Estimates, from a fitted model

For each compound: ML-estimated bandgap [eV]; ML-estimated point of fusion [K]
LiCuSi$_2$S$_4$ 2.7, 1019
KGdO$_2$ 5.3, 2126
Ho$_3$Al$_5$O$_{12}$ 6.5, 2259
Ca$_3$BaRb$_3$Pt$_4$F$_{27}$ 3.2, 885
GdSc$_{0.1}$Y$_{0.9}$S$_3$ 2.1, 1757
Cs$_3$Zr$_2$Cl$_9$ 1.6, 947
Li$_3$PSe$_4$ (Pmn2$_1$, No. 31) 2.5, 859
Lu$_2$Cd$_{0.97}$Zn$_{0.03}$S$_4$ 2.5, 1801
Cs$_{0.75}$Na$_{0.25}$InBr$_4$ 3.8, 660
MgSi0.3Sn0.7O3 4.8, 1974
ErClS 3.8, 1560
Al$_{0.1}$Cd$_{0.9}$P$_{0.1}$Te$_{0.9}$ 1.4, 1171
Cs$_2$Sn$_{0.73}$In$_{0.27}$I$_{5.91}$ 1.3, 712
LiGaTe1.9Se0.1 2.1, 954
InAs$_{0.49}$P$_{0.51}$ 0.9, 1227
CsSc7S11 (Cmce) 1.8, 1811